# ML estimates for real and hypothetical materials

Crystal; Space group; Theory; Remark; Result
B2CaS6Ti; No. 9; ML-DFT (r2SCAN); without LO-TO splitting; ω_max(Γ) 880 cm^-1
rhodium (111)/titanium nitride (110) (rock salt type) interface; -; ML-r2SCAN+rVV10; this method failed a lab check; ideal work of separation 4.02 J/m^2
(010) BBiO4Sr surface; No. 14; ML-DFT (r2SCAN); -; E_surf 0.54 J/m^2
melt-quenched amorphous Ir52B44P4; -; ML-DFT (r2SCAN); a learned potential made the glass; mass density (ρ) 14.23 g/cc